Estimates from a network trained on simulations for real and hypothetical materials (not calculations):

ML-r2SCAN+rVV10 on a learned potential's paths predicts that Sb migration by the vacancy mechanism in Ni2GeSb [P-4m2] (path: the easiest) has a migration barrier of 1.4 eV.